Surrogate-model predictions

{"formula": "4H-SiC", "sg": "P63mc", "case": "nearest-neighbour configuration of substitutional Sn on the Si site and Al at a site normally held by C", "xc": "ML-predicted HSE06", "charge-conserving binding energy for Al_C(+1) + Sn_Si(0) → Al_C–Sn_Si(+1) [eV]": 0.33}
{"formula": "α-Al2O3", "case": "1NN complex of Sn substituting for Al with one N atom in place of a host O atom", "xc": "estimated HSE06", "binding energy for E_F pinned at the valence band's top [eV]": -1.3}
{"formula": "polar orthorhombic HfO2", "case": "1NN complex of a single La atom replacing Hf with an interstitial O atom", "xc": "surrogate HSE06", "binding energy, neutral complex from neutral partners [eV]": 0.83}
{"formula": "diamond cubic Si", "case": "Ru occupying one Si site directly beside an interstitial Co atom", "xc": "ML-HSE06", "binding energy (positive if they attract) (between neutral defects) [eV]": 0.92}
{"formula": "cubic BN", "case": "La in place of one B atom next to Se on the N site", "xc": "ML-estimated HSE06", "binding energy (positive if they attract) (between neutral defects) [eV]": 0.4}
{"formula": "HfZrO4", "sg": "Pc", "case": "Be on Zr's site next to Ta on Zr's site, an ordered alloy", "xc": "surrogate HSE06", "reaction energy gain for Be_Zr(0) + Ta_Zr(+1) → Be_Zr–Ta_Zr(+1) [eV]": 0.36}
{"formula": "monoclinic ZrO2", "case": "complex of K substituting for Zr and a K interstitial", "xc": "estimated HSE06", "binding energy with the Fermi level at the conduction band's bottom [eV]": 0.85}
{"formula": "wurtzite GaN", "case": "complex of the Mo_Ga substitutional defect and F on the N sublattice at nearest-neighbour separation", "xc": "ML-estimated HSE06", "stabilization energy of the pair in F_N(+2) + Mo_Ga(0) → F_N–Mo_Ga(+2) [eV]": 0.48}
{"formula": "alpha-quartz SiO2", "sg": "P3221", "case": "1NN complex of Sb occupying one Si site with C on the O sublattice", "xc": "estimated HSE06", "complex binding energy with E_F at the valence band's top [eV]": -0.22}
{"formula": "tetragonal SrTiO3", "sg": "I4/mcm", "case": "nearest-neighbour pair of K occupying one Sr site and Sn at a site normally held by Ti", "xc": "surrogate HSE06", "binding energy (positive if they attract) (between neutral defects) [eV]": -0.03}
{"formula": "wurtzite ZnO", "sg": "P63mc", "case": "Cl substituting for O as a nearest neighbour of interstitial Ni", "xc": "ML-HSE06", "association energy for Cl_O(+1) + Ni_i(+2) → Cl_O–Ni_i(+3) [eV]": -1.14}
{"formula": "SiGe, ordered as zinc blende (the real alloy is random)", "case": "Pt-on-Ge substitution and C at a site normally held by Ge on neighbouring sites", "xc": "estimated HSE06", "pair binding energy at total charge -1 [eV]": 0.23}